Crystal & Space group & Case & Theory & Remark & Result \\
\hline
Ta2Ni(110)/CrSi2(10-10) & - & - & ML-r2SCAN+rVV10 & this method failed a lab check & work of separation per unit area 5.24 J m-2 \\
SrLa2O4 & Fd-3m, No. 227 & Sr self-interstitial (Sr_i) & ML-HSE06 & further charges may be stable & (+1/0) CTL above the VBM 4.90 eV \\
CuBeSe2 & P-4m2, No. 115 & - & ML-r2SCAN & - & bulk resistivity at room temperature 32.0 μΩ·cm \\
glassy Ni0.3Ta0.27Ti0.27Sb0.16 & - & - & ML-r2SCAN & a learned potential made the glass & mass density ρm 9.88 g/cm³ \\
stack with a mixed oxide of phosphorus (75%) and uranium (25%) between amorphous SiO2 and amorphous HfO2 & - & - & ML-r2SCAN & a learned potential made the glass; this method failed a lab check; the HfO2 is largely crystalline & Vth shift -0.533 V \\
Cs2Sr5CaO7 & I-4, No. 82 & - & ML-r2SCANh & - & estimated energy gap 3.67 eV \\
Ba3BeO4 & R-3c, No. 167 & O self-interstitial (O_i), optimal growth conditions for forming the defect & ML-r2SCAN with HSE06 band edges & further charges may be stable & defect formation energy at mid-gap 0.52 eV \\
scandium(III) telluride & Fddd, No. 70 & substitutional Tb on the Sc site (Tb_Sc) & ML-HSE06 & further charges may be stable; 4f levels left out & (+1/0) CTL above the VBM 0.01 eV \\
single-layer WS2/amorphous In0.8Ta0.2O1.7 interface & - & - & ML-r2SCAN with hybrid band edges & a learned potential made the glass; this method failed a lab check & electron barrier height -0.68 eV \\
LaTiVO6 & P-1, No. 2 & - & ML-r2SCAN & - & total (electronic + ionic) dielectric constant 20.6 \\
film of rhombohedral Al2O3(01-12) on BaSnO3(110), lattice match 3 & - & - & ML-r2SCAN+rVV10 with HSE06 band edges & - & barrier height for holes going from Al2O3 to BaSnO3 -0.15 eV \\
CuScOS & R-3m & O vacancy, in the growth that favours it most & ML-r2SCAN with HSE06 band edges & further charges may be stable & defect formation energy at mid-gap 2.88 eV \\
K9Ac3Bi14Te12S21 & C2/c, No. 15 & - & ML-HSE06 & - & estimated energy gap 1.38 eV \\
interface of Ge with Ga0.0625Al0.9375As grown on Al0.125Ga0.875Sb(001) & - & - & ML-HSE06 + SOC & this method failed a lab check & barrier height for electrons going from Ge to Al0.9375Ga0.0625As 0.58 eV \\
ZrZnIr6Pd6Pt10 & R3 & - & ML-r2SCAN & - & estimated energy gap 0.00 eV \\
amorphous Si67Y24Ta9 oxide & - & - & ML-r2SCAN & a learned potential made the glass & ΔEf -3.11 eV atom⁻¹ \\